Approximate values from a learned model for possibly hypothetical materials (not simulated directly)

When Y2OsC2 (space group Pnma) is calculated with ML-r²SCAN, the longitudinal sound speed is 5.32 km/s.
We ran ML-r²SCAN on AgZnCa3Ba (space group P-4m2) and found that its longitudinal sound speed is 3.30 km/s.